Properties predicted by machine learning for materials that may not exist (not calculations):

Crystal	Symmetry	Functional	Remark	Result
Na2Ti6ZnSbS	I222	ML-r2SCAN+rVV10	-	free-carrier plasma frequency 1.82 eV
monolayer WSe2 on HfSiS	-	ML-r2SCAN+rVV10 with HSE06 band edges	this method failed a lab check	n-type Schottky barrier 1.27 eV